Surrogate-model predictions

1. R-3m PtCoO2(0001) on Fd-3m LaPt2(111): surrogate r2SCAN+rVV10 work of separation 4.82 J/m²